Estimates for ideal, clean interfaces

ErAs(100) (Fm-3m) on top of HgCdTe2(001) (P-4m2) [zincblende (100)] by estimated r²SCAN+rVV10 (remark: this method failed a lab check: work of separation) => work of separation per unit area 0.58 J m⁻²
PdSi(011) (Pnma) on top of Mo(110) (Im-3m) by estimated r²SCAN+rVV10 => work of separation per unit area 3.83 J m⁻²
TaNi2(110) (I4/mmm) on top of SrPd2(100) (Fd-3m) by estimated r²SCAN+rVV10 => work of separation per unit area 2.95 J m⁻²
Co(111) (Fm-3m) on top of La(0001) (P63/mmc) by estimated r²SCAN+rVV10 => work of separation per unit area 3.28 J m⁻²
ZrN(100) (Fm-3m) on top of TaSi2(0001) (P6422) by estimated r²SCAN+rVV10 => work of separation per unit area 2.45 J m⁻²
Ta5N6(10-10) (P63/mcm) on top of RuAl(100) (Pm-3m) by estimated r²SCAN+rVV10 => work of separation per unit area 4.73 J m⁻²
P42/mnm CrO2(100) on I4/mmm OsAl2(001) by estimated r²SCAN+rVV10 (remark: this method failed a lab check: work of separation) => work of separation per unit area 2.91 J m⁻²
I-4 ZnGa2S4(100) on Fm-3m MnS(100) by estimated r²SCAN+rVV10 => work of separation per unit area 0.34 J m⁻²
Cu15Si4(110) (I-43d) on top of NbGe2(10-10) (P6222) by estimated r²SCAN+rVV10 => work of separation per unit area 3.05 J m⁻²
MoS2(0001) (P63/mmc) on top of InP(111)A (F-43m) by estimated r²SCAN+rVV10 => work of separation per unit area 0.31 J m⁻²
Nb(110)/antifluorite-type Li2O(110) stack by estimated r²SCAN+rVV10 (remark: this method failed a lab check: a work of adhesion's change between two substrates) => interface separation energy 1.71 J m⁻²
Sc2Se3(001) (Fddd) on top of K3OI(110) (Pm-3m) by estimated r²SCAN+rVV10 => work of separation per unit area 0.93 J m⁻²